Surrogate-model predictions

According to surrogate r2SCAN+rVV10, the orthorhombic AlGaN2(100) [wurtzite (11-20)]/rhombohedral MnTiO3(01-12) interface has a W_sep of 3.17 J/m^2.
At the surrogate r2SCAN+rVV10 level, P-3m1 Ni2In3(10-10) on Fm-3m CoSi2(110) shows a W_sep of 2.71 J/m^2.
At the surrogate r2SCAN+rVV10 level, the body-centered cubic Nb(100)/tetragonal GeO2(100) interface (remark: this method failed a lab check: work of separation) shows a W_sep of 3.91 J/m^2.
At the surrogate r2SCAN+rVV10 level, Ia-3 Ho2O3(110) on Ia-3 In2O3(110) shows a W_sep of 2.96 J/m^2.